Estimated by a model fitted to DFT

Q: What does ML-predicted DFT-HSE06 give for Se on As's site next to a vacancy of Ga in zinc-blende GaAs in F-43m?
A: The E_bind (positive = bound) for n-type limit, E_F = E_c is 1.41 eV.

Task: estimate the surrogate DFT-r2SCAN result for Cl migration by the vacancy mechanism in GaN in P63mc (wurtzite, on N's site, paired with a vacancy of N, charge +1).
Answer: migration barrier 4.26 eV

Q: What does ML-DFT-HSE06 give for a carbon–tungsten defect pair (C(N)–W(Al)) in wurtzite AlN in P63mc?
A: The E_bind (positive = bound) for C(N)[-] + W(Al)[0] → (C(N)–W(Al))[-] is 0.58 eV.

Task: estimate the ML-predicted DFT-HSE06 result for a tin–vacancy defect pair (Sn(La)–V(O)) in hexagonal La2O3 in P-3m1.
Answer: E_bind (positive = bound) for Sn(La)[-] + V(O)[2+] → (Sn(La)–V(O))[+] 0.92 eV

Q: What does ML-estimated DFT-HSE06 give for a carbon–scandium defect pair (C(Ga)–Sc(Ga)) in monoclinic Ga2O3?
A: The E_bind (positive = bound) for C(Ga)[+] + Sc(Ga)[0] → (C(Ga)–Sc(Ga))[+] is 0.28 eV.

Q: What does surrogate DFT-HSE06 give for tungsten on the indium site neighboring an interstitial vanadium atom in bixbyite In2O3?
A: The E_bind (positive = bound) for W(In)[3+] + vanadium(i)[3+] → (W(In)–vanadium(i))[6+] is -2.64 eV.

Task: estimate the surrogate DFT-HSE06 result for a fluorine–selenium defect pair (F(O)–Se(O)) in monoclinic HfO2 in P21/c (remark: shallow levels aren't counted).
Answer: (3+/+) transition level above the valence band 1.63 eV

Q: What does surrogate DFT-HSE06 give for an aluminum–vacancy defect pair (Al(Si)–V(Si)) in zircon-type HfO4Si?
A: The E_bind (positive = bound) for p-type limit, E_F = E_v is 0.54 eV.

Q: What does ML-estimated DFT-HSE06 give for a palladium–zinc defect pair (Pd(Ge)–Zn(Ge)) in alpha-Ge (remark: shallow levels aren't counted)?
A: The (0/-) acceptor level above the valence band is 0.16 eV.

Q: What does estimated DFT-HSE06 give for Si on In's site next to interstitial N in zinc-blende InP in F-43m (remark: shallow levels aren't counted)?
A: The (2+/+) double donor level above the valence band is 0.1 eV.

Task: estimate the ML-estimated DFT-HSE06 result for a barium–chlorine defect pair (Ba(Zr)–Cl(i)) in monoclinic O2Zr in P21/c (remark: shallow levels aren't counted).
Answer: (+/-) transition level above the valence band 1.53 eV

Q: What does estimated DFT-HSE06 give for a niobium–copper defect pair (Nb(Si)–Cu(i)) in quartz (O2Si) in P3221?
A: The E_bind (positive = bound) for E_F = E_v + E_g/2 is -0.1 eV.

Task: estimate the surrogate DFT-HSE06 result for O on Zn's site next to interstitial C in wurtzite ZnO in P63mc.
Answer: E_bind (positive = bound) for O(Zn)[+] + C(i)[+] → (O(Zn)–C(i))[2+] 3.13 eV

Task: estimate the estimated DFT-HSE06 result for a beryllium–zirconium defect pair (Be(Si)–Zr(Si)) in β-N4Si3 (remark: shallow levels aren't counted).
Answer: (-/2-) double acceptor level above the valence band 1.53 eV

Q: What does estimated DFT-HSE06 give for a calcium–oxygen defect pair (Ca(Si)–O(N)) in orthorhombic N2OSi2 in Cmc21?
A: The E_bind (positive = bound) for Ca(Si)[2-] + O(N)[+] → (Ca(Si)–O(N))[-] is 3.32 eV.

Task: estimate the ML-DFT-r2SCAN result for migration of the cobalt interstitial in 3C-CSi (neutral).
Answer: migration barrier 1.79 eV